Machine-learning estimates (not calculations):

Calculations on double-layer CuHfP₂Se₆ with ML-r2SCAN+rVV10 (remark: this method failed a lab check) yield a work of adhesion (Wad) of 0.277 J m-2. Calculations on bilayer Ta4Co2PdSe12 with ML-r2SCAN+rVV10 (remark: this method failed a lab check) yield a work of adhesion (Wad) of 0.340 J m-2. With ML-r2SCAN+rVV10, we obtain for bilayer PtSe (remark: this method failed a lab check) a work of adhesion (Wad) of 0.582 J m-2. Calculations on bilayer SbNbTe4 with ML-r2SCAN+rVV10 (remark: this method failed a lab check) yield a work of adhesion (Wad) of 0.344 J m-2. With ML-r2SCAN+rVV10, we obtain for 2L-ZnAu₂S₄ (SG 160) (remark: this method failed a lab check) a work of adhesion (Wad) of 0.340 J m-2. With ML-r2SCAN+rVV10, we obtain for double-layer TiVSe₄ (remark: this method failed a lab check) a work of adhesion (Wad) of 0.349 J m-2. Calculations on bilayer Sr2CuO2Cl2 with ML-r2SCAN+rVV10 (remark: this method failed a lab check) yield a work of adhesion (Wad) of 0.332 J m-2. With ML-r2SCAN+rVV10, we obtain for bilayer CrOI (remark: this method failed a lab check) a work of adhesion (Wad) of 0.265 J m-2. With ML-r2SCAN+rVV10, we obtain for double-layer SnPO₃H (remark: this method failed a lab check) a work of adhesion (Wad) of 0.341 J m-2. Calculations on double-layer In₂Te₃ with ML-r2SCAN+rVV10 (remark: this method failed a lab check) yield a work of adhesion (Wad) of 0.263 J m-2. Calculations on double-layer HfPS₃ with ML-r2SCAN+rVV10 (remark: this method failed a lab check) yield a work of adhesion (Wad) of 0.263 J m-2. Calculations on double-layer AuS₂ with ML-r2SCAN+rVV10 (remark: this method failed a lab check) yield a work of adhesion (Wad) of 0.329 J m-2. With ML-r2SCAN+rVV10, we obtain for bilayer InOBr (remark: this method failed a lab check) a work of adhesion (Wad) of 0.214 J m-2. Calculations on double-layer ZnC₄H₂O₄(H₂O)₂ with ML-r2SCAN+rVV10 (remark: this method failed a lab check) yield a work of adhesion (Wad) of 0.621 J m-2. Calculations on double-layer Al₂Cl₅ with ML-r2SCAN+rVV10 (remark: this method failed a lab check) yield a work of adhesion (Wad) of 0.147 J m-2. With ML-r2SCAN+rVV10, we obtain for bilayer AlS (remark: this method failed a lab check) a work of adhesion (Wad) of 0.225 J m-2.